Estimates for ideal, clean interfaces

When P-3m1 Tm2O2S(0001) on R-3m KLaO2(0001) is calculated with ML-r²SCAN+rVV10, the work of separation is 0.41 J m-2.
When the hexagonal C(0001)/hexagonal ScB2(10-11) interface is calculated with ML-r²SCAN+rVV10, the work of separation is 0.6 J m-2.
When the rhombohedral NiBr2(0001)/hexagonal AlN(10-10) interface is calculated with ML-r²SCAN+rVV10, the work of separation is 0.36 J m-2.
We ran ML-r²SCAN+rVV10 on P63/mmc Lu(10-11) on Fd-3m LaRh2(111) and found that its work of separation is 3.1 J m-2.
We ran ML-r²SCAN+rVV10 on the α-Pa(110)/orthorhombic Co2Si(001) interface and found that its work of separation is 4.59 J m-2.
When Cmcm InVO4(011) on I41/a BaWO4(001) is calculated with ML-r²SCAN+rVV10, the work of separation is 1.03 J m-2.
We ran ML-r²SCAN+rVV10 on the tetragonal InGaP2(100) [zincblende (110)]/tetragonal BaWO4(001) interface and found that its work of separation is 0.57 J m-2.
We ran ML-r²SCAN+rVV10 on the rhombohedral RbTmO2(0001)/orthorhombic Pb3O4(110) interface and found that its work of separation is 0.65 J m-2.
When I41/a BaAu2O4(100) on Pmc21 AlGaN2(010) [wurtzite (10-10)] is calculated with ML-r²SCAN+rVV10, the work of separation is 2.04 J m-2.
We ran ML-r²SCAN+rVV10 on the hexagonal MoTe2(0001)/cubic RbCaF3(110) interface and found that its work of separation is 0.24 J m-2.
We ran ML-r²SCAN+rVV10 on the hexagonal TaSi2(10-11)/fluorite-type PrH2(111) interface and found that its work of separation is 2.05 J m-2.
When the fcc Al(110)/monoclinic SrNb2O6(010) interface is calculated with ML-r²SCAN+rVV10 (remark: this method failed a lab check: work of separation), the work of separation is 1.36 J m-2.
We ran ML-r²SCAN+rVV10 on Ti(0001) deposited on rock salt-type NbC(001) (remark: this method has passed no lab check, and failed one on pairs that react) and found that its work of separation is 4.06 J m-2.
When the cubic AgBr(100)/tetragonal Ba2CaWO6(110) interface is calculated with ML-r²SCAN+rVV10, the work of separation is 0.94 J m-2.
When the TaN(10-10) [P-62m]/trigonal V6C5(0001) interface is calculated with ML-r²SCAN+rVV10, the work of separation is 4.81 J m-2.
When the α-V2C(010)/antifluorite Na2Te(111) interface is calculated with ML-r²SCAN+rVV10 (remark: this method failed a lab check: work of separation), the work of separation is 0.99 J m-2.
We ran ML-r²SCAN+rVV10 on the orthorhombic ZrGeTe4(010)/cubic Si(110) interface and found that its work of separation is 0.84 J m-2.
We ran ML-r²SCAN+rVV10 on the cubic Rb2TeCl6(100)/rock-salt KF(100) interface and found that its work of separation is 0.16 J m-2.
We ran ML-r²SCAN+rVV10 on I4/mcm Co2B(101) on P63/mmc Dy(0001) and found that its work of separation is 3.93 J m-2.
When I4/mmm TaNi2(112) on Pnnm NiSb2(010) is calculated with ML-r²SCAN+rVV10, the work of separation is 2.95 J m-2.
We ran ML-r²SCAN+rVV10 on Fm-3m Au(110) on Fm-3m ThSe(100) and found that its work of separation is 2.2 J m-2.
When the cubic CoAl(100)/tetragonal Bi2O2Se(112) interface is calculated with ML-r²SCAN+rVV10 (remark: this method failed a lab check: work of separation), the work of separation is 2.89 J m-2.
We ran ML-r²SCAN+rVV10 on P42/mnm MgF2(100) on R-3m Ba2PCl(10-14) and found that its work of separation is 0.68 J m-2.
When the cubic Ir(111)/trirutile Bi2MgO6(101) interface is calculated with ML-r²SCAN+rVV10 (remark: this method failed a lab check: work of separation), the work of separation is 3.36 J m-2.
When the tetragonal Nb5Ge3(101)/monoclinic TiO(001) interface is calculated with ML-r²SCAN+rVV10, the work of separation is 2.66 J m-2.
We ran ML-r²SCAN+rVV10 on Co(0001) deposited on rutile-type MgF2(110) (remark: this method failed a lab check: a work of adhesion's change between two substrates) and found that its work of separation is 0.64 J m-2.
When the TiSi2(111) [Fddd]/orthorhombic Ir2Si(100) interface is calculated with ML-r²SCAN+rVV10, the work of separation is 4.5 J m-2.
When the α-MoB(001)/tetragonal V5Si3(100) interface is calculated with ML-r²SCAN+rVV10, the work of separation is 4.57 J m-2.
When the bcc Na(110)/orthorhombic HfSi(001) interface is calculated with ML-r²SCAN+rVV10, the work of separation is 1.03 J m-2.
We ran ML-r²SCAN+rVV10 on the trigonal CaSb2O6(10-12)/chalcopyrite CaGeN2(001) interface and found that its work of separation is 2.5 J m-2.
When the cubic Nb3Ge(111)/rhombohedral Pt3Te4(0001) interface is calculated with ML-r²SCAN+rVV10, the work of separation is 2.4 J m-2.
When the trigonal Ti3O(10-10)/trigonal Ta2C(0001) interface is calculated with ML-r²SCAN+rVV10, the work of separation is 4.22 J m-2.